Surrogate-model predictions for possibly hypothetical materials (not simulated directly):

We ran ML-r2SCAN+rVV10 on Sr₂RhAuN in #123 and found that its predicted electronic band gap is 0.00 eV.
We ran ML-r2SCAN+rVV10 on Tl(NH₃)₂Br in #15 and found that its predicted electronic band gap is 3.73 eV.
When Ga₅Se₃ in #62 is calculated with ML-r2SCAN, the predicted electronic band gap is 0.00 eV.
We ran ML-r2SCAN+rVV10 on K₃Ti(NO₃)F₆ in #194 and found that its predicted electronic band gap is 3.60 eV.
When Rh₄Pd₂Pt in #166 is calculated with ML-r2SCAN, the predicted electronic band gap is 0.00 eV.
We ran ML-r2SCAN on Ti12Nb4WC10N7 in C2 and found that its predicted electronic band gap is 0.00 eV.
When Ca2Pd6ZnC in R-3m is calculated with ML-r2SCAN, the predicted electronic band gap is 0.00 eV.
We ran ML-r2SCAN on BaSr₃CaLa₃ in #12 and found that its predicted electronic band gap is 0.00 eV.
When YMgGaS₄ in #74 is calculated with ML-r2SCAN, the predicted electronic band gap is 0.82 eV.
When ZnAg₂IrF₈ in #10 is calculated with ML-r2SCAN, the predicted electronic band gap is 0.13 eV.
We ran ML-r2SCANh on MnIn₂Zr₂S₆ in #12 and found that its predicted electronic band gap is 1.20 eV.
When In₆O₅N in #164 is calculated with ML-r2SCAN, the predicted electronic band gap is 0.15 eV.
We ran ML-r2SCAN+rVV10 on Cs₃Ta₂S₁₁ in #14 and found that its predicted electronic band gap is 1.97 eV.
We ran ML-r2SCAN on MgNi3H6 in R-3m and found that its predicted electronic band gap is 0.00 eV.
We ran ML-r2SCAN on Ba₃GaN₃ in #63 and found that its predicted electronic band gap is 0.45 eV.
When V₂Se₂Te in #11 is calculated with ML-r2SCAN+D4, the predicted electronic band gap is 0.00 eV.
When KCoIn₆ in #123 is calculated with ML-r2SCAN+rVV10, the predicted electronic band gap is 0.00 eV.
We ran ML-r2SCAN+rVV10 on NaLi₅Br₃Cl₃ in #5 and found that its predicted electronic band gap is 5.81 eV.
When YCuSnS3 in I4/mmm is calculated with ML-r2SCAN+rVV10, the predicted electronic band gap is 1.01 eV.
When Ba₈Hf₇VO₂₄ in #139 is calculated with ML-r2SCAN0, the predicted electronic band gap is 4.00 eV.
We ran ML-r2SCAN on Sr₂Pd₃CuSn₄ in #115 and found that its predicted electronic band gap is 0.00 eV.
When NiNbZr2Sb2 in Immm is calculated with ML-r2SCAN, the predicted electronic band gap is 0.00 eV.
When RuAu₃Al₃ in #6 is calculated with ML-r2SCAN+rVV10, the predicted electronic band gap is 0.00 eV.
When BaPtF₆ in #148 is calculated with ML-r2SCAN, the predicted electronic band gap is 3.23 eV.